Surrogate-model predictions

{"compound": "monoclinic Ga2O3", "system": "S_O-N_i complex", "method": "surrogate HSE06", "binding energy (Fermi level at the host's own trapped hole's level) [eV]": -1.26}
{"compound": "rhombohedral LaAlO3", "space_group": "R-3c", "system": "Be_Al-Cu_Al complex", "method": "ML-HSE06", "remark": "shallow levels aren't counted", "ε(0/-1) referenced to the valence band edge [eV]": 0.93}
{"compound": "HfSiO4", "space_group": "I41/amd", "system": "La substituting for Si paired with a F interstitial", "method": "estimated HSE06", "remark": "shallow levels aren't counted", "transition level above valence band (+1/0) [eV]": 0.88}
{"compound": "GaAs", "space_group": "F-43m", "system": "-1 state of I atom at an interstitial site, zinc-blende", "method": "ML-predicted r2SCAN", "migration barrier [eV]": 1.07}
{"compound": "cubic BN", "system": "C on N's site next to interstitial Cl", "method": "ML-predicted HSE06", "binding energy evaluated at mid-gap [eV]": 2.11}
{"compound": "GeO2", "space_group": "P3121", "system": "migration of interstitial Sb, α-quartz, charge -1", "method": "ML-predicted HSE06", "long-range migration barrier [eV]": 1.17}
{"compound": "β-Si3N4", "system": "C_N-Y_Si complex", "method": "estimated HSE06", "remark": "shallow levels aren't counted", "transition level below conduction band (+1/0) [eV]": 5.03}
{"compound": "wurtzite GaN", "space_group": "P63mc", "system": "Ge on Ga's site next to Si on N's site", "method": "ML-HSE06", "binding energy (positive if they attract) (Ge_Ga(+1) + Si_N(+1) → Ge_Ga–Si_N(+2)) [eV]": -0.09}